Machine-learning estimates, not calculations

estimated HSE06 run on low quartz (silica), Hf atom occupying a Si lattice site complexed with the N interstitial finished: binding energy (positive if they attract) (between neutral defects) = 0.42 eV
ML-predicted HSE06 run on gallium nitride (GaN), Zn atom occupying a Ga lattice site complexed with the C interstitial finished: binding energy (positive if they attract) (Zn_Ga(-1) + C_i(+2) → Zn_Ga–C_i(+1)) = 1.82 eV
ML-HSE06 run on monoclinic hafnium oxide [P21/c, no. 14], N atom occupying an O lattice site complexed with a vacancy on the Hf sublattice finished: binding energy (positive if they attract) (N_O(-1) + v_Hf(-4) → N_O–v_Hf(-5)) = -1.02 eV
surrogate HSE06 run on zincblende silicon carbide, Al atom occupying a Si lattice site complexed with a Pt atom occupying a C lattice site finished: binding energy (positive if they attract) (Al_Si(-1) + Pt_C(0) → Al_Si–Pt_C(-1)) = 0.51 eV
ML-estimated HSE06 run on monoclinic zirconia [P21/c, no. 14], Cl interstitial complexed with the Li interstitial finished: binding energy (positive if they attract) (between neutral defects) = 2.06 eV
ML-predicted HSE06 run on silicon (Si), Al substitutional complexed with an Au substitutional finished: binding energy (positive if they attract) (Fermi level at the valence band's top) = 1.27 eV
estimated HSE06 run on indium phosphide (InP), Ga atom occupying an In lattice site complexed with the Fe interstitial finished: binding energy (positive if they attract) (Ga_In(0) + Fe_i(+1) → Ga_In–Fe_i(+1)) = 0.14 eV
ML-predicted HSE06 run on α-alumina [R-3c, no. 167], Ag atom occupying an Al lattice site complexed with a N atom occupying an O lattice site finished: binding energy (positive if they attract) (Ag_Al(-1) + N_O(0) → Ag_Al–N_O(-1)) = 0.99 eV
ML-HSE06 run on diamond-cubic Ge [Fd-3m], B on Ge's site next to Sb on Ge's site finished: binding energy (positive if they attract) (B_Ge(-1) + Sb_Ge(+1) → B_Ge–Sb_Ge(0)) = 0.34 eV
ML-predicted HSE06 run on beta-gallium oxide [C2/m, no. 12], Fe atom occupying a Ga lattice site complexed with an Y atom occupying a Ga lattice site finished: binding energy (positive if they attract) (Fermi level at the conduction band's bottom) = 0.12 eV
ML-predicted HSE06 run on wurtzite BeO [P63mc], Mo on Be's site next to interstitial Na finished: binding energy (positive if they attract) (between neutral defects) = 2.27 eV
ML-predicted HSE06 run on aluminum nitride (AlN), Si atom occupying an Al lattice site complexed with a Sn atom occupying an Al lattice site finished: binding energy (positive if they attract) (Fermi level at mid-gap) = -0.5 eV
ML-HSE06 run on tetragonal zirconium silicate (ZrSiO4) [I41/amd, no. 141], Be atom occupying a Si lattice site complexed with a C atom occupying an O lattice site finished: binding energy (positive if they attract) (between neutral defects) = 5.51 eV
ML-HSE06 run on beta-silicon nitride [P63/m, no. 176], Na interstitial complexed with the vanadium interstitial finished: binding energy (positive if they attract) (Na_i(-1) + vanadium_i(0) → Na_i–vanadium_i(-1)) = 1.59 eV
estimated HSE06 run on MgO [Fm-3m], Se on O's site next to interstitial Cl finished: binding energy (positive if they attract) (Se_O(+1) + Cl_i(+1) → Se_O–Cl_i(+2)) = 0.29 eV